Estimated by a model fitted to DFT

We ran ML-HSE06 on Sc on Al's site next to Ti on Al's site in theta-Al2O3 (C2/m) (remark: shallow levels aren't counted) and found that its transition level ε(0/-1) measured from the VBM is 5.56 eV.
When the V_Ge–Te_Ge center in α-Ge is calculated with ML-HSE06 (remark: shallow levels aren't counted), the transition level ε(-1/-2) measured from the VBM is 0.43 eV.
We ran surrogate HSE06 on the Sn_Al–B_Al center in 2H-AlN (remark: shallow levels aren't counted) and found that its transition level ε(+1/-1) measured from the VBM is 4.27 eV.
When the Mg_Zr–La_Zr center in monoclinic HfZrO4 (hafnium zirconium oxide) (#7) (ordered arrangement of the alloy atoms) is calculated with ML-HSE06 (remark: shallow levels aren't counted), the transition level ε(-1/-3) measured from the VBM is 1.67 eV.
When W on Zr's site next to interstitial Co in monoclinic ZrO2 (P21/c) is calculated with ML-estimated HSE06 (remark: shallow levels aren't counted), the transition level ε(+1/0) measured from the VBM is 3.91 eV.
When the Fe_i–Ge_C center in cubic diamond (C) is calculated with estimated HSE06 (remark: shallow levels aren't counted), the transition level ε(0/-1) measured from the VBM is 4.38 eV.
We ran ML-estimated HSE06 on the S_N–Hf_Si center in β-Si3N4 (remark: shallow levels aren't counted) and found that its transition level ε(-2/-3) measured from the VBM is 5.37 eV.
We ran surrogate HSE06 on the Si_i–H_Si center in diamond cubic Si (remark: shallow levels aren't counted) and found that its transition level ε(0/-1) measured from the VBM is 1.02 eV.
We ran ML-predicted HSE06 on the Cu_Hf–Ag_Hf center in ferroelectric orthorhombic HfO2 (remark: shallow levels aren't counted) and found that its transition level ε(-5/-6) measured from the VBM is 3.47 eV.
We ran estimated HSE06 on the N_i–V_O center in monoclinic Ga2O3 (remark: shallow levels aren't counted) and found that its transition level ε(+3/+1) measured from the VBM is 1.16 eV.
When the Zr_Zn–Fe_Ga center in monoclinic InGaZnO4 (indium gallium zinc oxide) (#10) (ordered arrangement of the alloy atoms) is calculated with ML-HSE06 (remark: shallow levels aren't counted), the transition level ε(+2/+1) measured from the VBM is 1.94 eV.
When the Si_i–F_C center in 4H-SiC is calculated with surrogate HSE06 (remark: shallow levels aren't counted), the transition level ε(0/-1) measured from the VBM is 2.67 eV.
When the Ti_La–Al_La center in hexagonal La2O3 (#164) is calculated with ML-predicted HSE06 (remark: shallow levels aren't counted), the transition level ε(+2/+1) measured from the VBM is 0.55 eV.
We ran estimated HSE06 on vanadium at an interstitial site neighboring Mg at the Si position in quartz (SiO2) (#154) (remark: shallow levels aren't counted) and found that its transition level ε(+2/+1) measured from the VBM is 0.7 eV.
We ran ML-predicted HSE06 on Be on Ti's site next to Ge on Ti's site in rutile TiO2 (P42/mnm) (remark: shallow levels aren't counted) and found that its transition level ε(0/-2) measured from the VBM is 0.71 eV.
We ran ML-estimated HSE06 on interstitial Li next to interstitial N in wurtzite GaN (P63mc) (remark: shallow levels aren't counted) and found that its transition level ε(+2/+1) measured from the VBM is 1.11 eV.